ML estimates (not first-principles results)

* Ca<sub>21</sub>Ti<sub>6</sub>CoSi<sub>7</sub>N<sub>11</sub> in P2/m: ML-r2SCAN unscreened Drude plasma frequency ħω_p 1.5 eV
* Ca3Ag2Sb3 in P-3m1: ML-r2SCAN+rVV10 unscreened Drude plasma frequency ħω_p 2.4 eV
* intermetallic Ni<sub>8</sub>In<sub>2</sub>Pb in Immm: ML-r2SCAN unscreened Drude plasma frequency ħω_p 3.8 eV
* AgS in Cmcm: ML-r2SCAN unscreened Drude plasma frequency ħω_p 3.1 eV
* ordered Mo<sub>2</sub>Ga<sub>0.5</sub>Al<sub>0.5</sub>C in P-6m2: ML-r2SCAN unscreened Drude plasma frequency ħω_p 5.0 eV
* intermetallic Sr<sub>2</sub>PdCdCu<sub>2</sub> in C2: ML-r2SCAN unscreened Drude plasma frequency ħω_p 4.0 eV
* intermetallic ScNbAl<sub>6</sub> in P-6m2: ML-r2SCAN unscreened Drude plasma frequency ħω_p 3.9 eV
* intermetallic Ag<sub>3</sub>Ga<sub>2</sub>Al<sub>4</sub> in P-1: ML-r2SCAN unscreened Drude plasma frequency ħω_p 7.9 eV
* RhBi2S6 in C2/m: ML-r2SCAN+rVV10 unscreened Drude plasma frequency ħω_p 1.8 eV
* lanthanum aluminum carbide (La<sub>2</sub>AlC<sub>2</sub>) in C2/m: ML-r2SCAN unscreened Drude plasma frequency ħω_p 2.6 eV
* intermetallic Sc<sub>5</sub>HfIr<sub>4</sub> in P4/mmm: ML-r2SCAN unscreened Drude plasma frequency ħω_p 3.5 eV
* Sr3LaSe4 in Cmmm: ML-r2SCAN+rVV10 unscreened Drude plasma frequency ħω_p 3.1 eV
* intermetallic FeCu<sub>2</sub>Au<sub>6</sub> in C2/m: ML-r2SCAN unscreened Drude plasma frequency ħω_p 5.2 eV
* MgGaAlGe in Pm: ML-r2SCAN unscreened Drude plasma frequency ħω_p 6.9 eV
* CaGeP in P4/nmm: ML-r2SCAN+rVV10 unscreened Drude plasma frequency ħω_p 4.4 eV
* CaPd5In2 in Immm: ML-r2SCAN unscreened Drude plasma frequency ħω_p 4.5 eV